# Estimates from a network trained on simulations for real and hypothetical materials

According to ML-r2SCAN+rVV10, tetragonal TiAl(101) covered by orthorhombic Cu2GeTe3(010) has a contact potential difference of 0.19 eV.

According to ML-r2SCAN+rVV10, β-Mo2N(100) covered by fcc Al(111), fit 2 has a contact potential difference of 0.11 eV.

At the ML-r2SCAN+rVV10 level, hexagonal Nb2GaC(0001) covered by AlB2-type YSi2(10-10), fit 2 shows a contact potential difference of -0.20 eV.

According to ML-r2SCAN+rVV10, tetragonal Ti5Si4(001) covered by orthorhombic SrNbO3(100) has a contact potential difference of -1.11 eV.